Machine-learning estimates, not calculations

crystal & system & theory & remark & result \\
\hline
baddeleyite-type HfO2 & Mn_Hf-Mn_i complex & surrogate HSE06 & - & complex binding energy, Mn_Hf(-1) + Mn_i(+3) → Mn_Hf–Mn_i(+2) 2.16 eV \\
4H-SiC & first-neighbour pair formed by an interstitial F atom and F on the Si sublattice & ML-estimated HSE06 & shallow levels aren't counted & +1/0 charge-state transition energy above the VBM 1.66 eV \\
α-Al2O3 & Li on Al's site next to Nb on Al's site & estimated HSE06 & - & binding energy for E_F pinned at the valence band's top -0.4 eV \\